# Output of a DFT surrogate for real and hypothetical materials

| Formula | Symmetry | Theory | Volume-normalised absorption cross-section of a small spherical particle in water over 700–1350 nm [μm²/μm³] |
|---|---|---|---|
| Ba1 Co3 Ni2 | P6/mmm | ML-DFT-r2SCAN | 4.7 |